These calculated values have been blurred a little, so none is exact

{"compound": "alpha-quartz SiO2", "system": "Al occupying one Si site and the V_O defect on neighbouring sites", "method": "approximate HSE06", "binding energy with the Fermi level at the conduction band's bottom [eV]": 0.35}
{"compound": "cubic Y2O3", "space_group": "Ia-3", "system": "Zr on Y's site next to a vacancy of O", "method": "approximate HSE06", "reaction energy gain for Zr_Y(-1) + v_O(0) → Zr_Y–v_O(-1) [eV]": 0.56}
{"compound": "Si-I", "system": "Pd on Si's site next to interstitial H", "method": "approximate HSE06", "binding energy (positive if they attract) (Pd_Si(0) + H_i(+1) → Pd_Si–H_i(+1)) [eV]": 1.17}
{"compound": "HfO2", "space_group": "Pca21", "system": "complex of a La atom occupying a Hf site and Mg replacing a Hf atom", "method": "approximate HSE06", "remark": "the host may rearrange around La_Hf–Mg_Hf(+2); the host may rearrange around La_Hf(+1); the host may rearrange around Mg_Hf(+1)", "fixed-charge binding energy for La_Hf(+1) + Mg_Hf(+1) → La_Hf–Mg_Hf(+2) [eV]": 1.17}
{"compound": "zinc-blende GaAs", "system": "Cu on Ga's site next to Zn on Ga's site", "method": "approximate HSE06", "binding energy for Cu_Ga(0) + Zn_Ga(-1) + h⁺ → Cu_Ga–Zn_Ga(0) [eV]": -0.18}
{"compound": "monoclinic ZrO2", "space_group": "P21/c", "system": "first-neighbour pair formed by an extra F atom between lattice sites and Sc substituting for Zr", "method": "approximate HSE06", "remark": "Sc_Zr–F_i can rearrange into a lower defect; F_i can rearrange into a lower defect", "binding energy with the Fermi level at the conduction band's bottom [eV]": 0.1}
{"compound": "α-Al2O3", "system": "La_Al substitution next to Zn in place of one Al atom", "method": "approximate HSE06", "binding energy (positive if they attract) (La_Al(0) + Zn_Al(0) → La_Al–Zn_Al(0)) [eV]": 1.24}
{"compound": "crystalline InGaZnO4, with Ga and Zn ordered in rows", "system": "substitutional Si on the Ga sublattice next to a Zn atom occupying a Ga site", "method": "approximate HSE06", "complex binding energy, Si_Ga(+1) + Zn_Ga(0) → Si_Ga–Zn_Ga(+1) [eV]": 0.29}
{"compound": "MgO", "space_group": "Fm-3m", "system": "N on the O sublattice and a single Mg vacancy on neighbouring sites", "method": "approximate HSE06", "remark": "N_O–v_Mg(+5) may not be converged; N_O–v_Mg can rearrange into a lower defect; N_O(+4) may not be converged", "binding energy at E_F = the valence band's top [eV]": 5.26}
{"compound": "4H-SiC", "system": "first-neighbour pair formed by interstitial N and N substituting for C", "method": "approximate HSE06", "remark": "N_i can rearrange into a lower defect", "binding energy (Fermi level at mid-gap) [eV]": 1.3}
{"compound": "Hf0.5Zr0.5O2 in hafnia's polar orthorhombic form, with Hf and Zr in alternate (001) planes", "system": "one F atom in place of a host O atom directly beside an empty O lattice site", "method": "approximate HSE06", "complex binding energy, F_O(+1) + v_O(0) → F_O–v_O(+1) [eV]": -0.01}
{"compound": "cubic BN", "system": "O on N's site next to S on N's site", "method": "approximate HSE06", "complex binding energy, O_N(-1) + S_N(+1) → O_N–S_N(0) [eV]": 1.4}